| crystal | symmetry | method | compression modulus [GPa] |
|---|---|---|---|
| SiSe₂O₆ | P-3, trigonal | ML-r2SCAN meta-GGA | 38.9 |
| InAlSc₄LaSr₂ | P3m1, trigonal | ML-r2SCAN meta-GGA | 37.5 |